Approximate values: calculated results with some random noise added.

The approximate HSE06 functional places the segregation energy E<sub>seg</sub> from the In<sub>0.25</sub>Ga<sub>0.75</sub>As interior for substitutional P on the As site at the In<sub>0.25</sub>Ga<sub>0.75</sub>As/GaAs(001) interface (1.56×10¹⁴ atoms/cm²) at 0.05 eV.
Using approximate r2SCAN, we find that the segregation energy E<sub>seg</sub> from the GaN interior for substitutional Se on the N site at the Al<sub>0.25</sub>Ga<sub>0.75</sub>N/GaN(0001) interface (2.85×10¹⁴ atoms/cm²) is -0.03 eV.
The segregation energy E<sub>seg</sub> from the GaAs interior that approximate HSE06 assigns to substitutional S on the As site at the In<sub>0.25</sub>Ga<sub>0.75</sub>As/GaAs(001) interface (1.56×10¹⁴ atoms/cm²) is -0.08 eV.
For the impurity energy at the interface relative to the Si interior of Be in place of Ge or Si at the interface of Si0.5Ge0.5 on Si(001) (0.84×10¹⁴ per cm²) (remark: the alloy is an ordered stand-in), approximate r2SCAN yields about -0.59 eV.
For Cl_i at the In<sub>0.5</sub>Al<sub>0.5</sub>As/InP(001) heterointerface (1.43×10¹⁴ atoms/cm²) (remark: a nearly equal site gives another shift), approximate r2SCAN gives the segregation energy E<sub>seg</sub> from the In<sub>0.5</sub>Al<sub>0.5</sub>As interior as 0.07 eV.
For substitutional Bi on the P site at the In<sub>0.5</sub>Al<sub>0.5</sub>P/In<sub>0.5</sub>Ga<sub>0.5</sub>P(001) interface (1.55×10¹⁴ atoms/cm²), the segregation energy E<sub>seg</sub> from the In<sub>0.5</sub>Al<sub>0.5</sub>P interior at the approximate r2SCAN level of theory is about -0.30 eV.
Result for substitutional Se on the As site at the AlAs/GaAs(001) interface (1.56×10¹⁴ atoms/cm²), approximate HSE06 level, segregation energy E<sub>seg</sub> from the GaAs interior: -0.2 eV.
With the approximate r2SCAN functional, the segregation energy E<sub>seg</sub> from the Si<sub>0.5</sub>Ge<sub>0.5</sub> interior for interfacial O_i in Si<sub>0.5</sub>Ge<sub>0.5</sub>/Si(111) (1.95×10¹⁴ atoms/cm²) (remark: the alloy is an ordered stand-in) works out to 0.05 eV.
The approximate r2SCAN segregation energy E<sub>seg</sub> from the In<sub>0.5</sub>Ga<sub>0.5</sub>As interior for substitutional Be on the Ga or In site at the In<sub>0.5</sub>Ga<sub>0.5</sub>As/InP(001) heterointerface (0.72×10¹⁴ atoms/cm²) is about 0.0 eV.
For S in place of As or P at the interface of In0.5Ga0.5P on GaAs(001) (1.56×10¹⁴ per cm²), the approximate HSE06 segregation energy E<sub>seg</sub> from the GaAs interior is -0.2 eV.
For substitutional C on the As site at the Al<sub>0.5</sub>Ga<sub>0.5</sub>As/GaAs(001) interface (1.56×10¹⁴ atoms/cm²), the segregation energy E<sub>seg</sub> from the GaAs interior at the approximate HSE06 level of theory is -0.14 eV.
Using approximate r2SCAN, we find that the segregation energy E<sub>seg</sub> from the InP interior for substitutional S on the As or P site at the In<sub>0.5</sub>Ga<sub>0.5</sub>As/InP(001) heterointerface (1.43×10¹⁴ atoms/cm²) is -0.11 eV.
What does approximate r2SCAN give for the segregation energy E<sub>seg</sub> from the InP interior of substitutional Ge on the Al or In site at the In<sub>0.5</sub>Al<sub>0.5</sub>As/InP(001) heterointerface (0.72×10¹⁴ atoms/cm²)? -0.02 eV.
